Rough figures, taken from calculations and perturbed at random

crystal & case & theory & remark & binding energy (positive if they attract) (Fermi level at the conduction band's bottom) [eV] \\
\hline
wurtzite GaN & Ca substitutional on Ga complexed with interstitial F (Ca_Ga–F_i) & approximate HSE06 hybrid DFT & Ca_Ga–F_i can rearrange into a lower defect; F_i can rearrange into a lower defect & 0.34 \\